Approximate values from a learned model for known or invented materials (not calculations).

Calculations on glassy Si0.83Al0.17O1.748N0.112 with ML-r²SCAN (remark: a learned potential made the glass) yield a formation energy of -2.79 eV/atom.